# A fitted model's guesses for materials that may not exist

formula; symmetry; case; functional; result
ScCo6Ni6; Immm; -; ML-r2SCAN; plasma frequency 4.22 eV
Ta5GeSi2; I4/mcm; (114) surface; ML-r2SCAN; surface formation energy 2.58 J m⁻²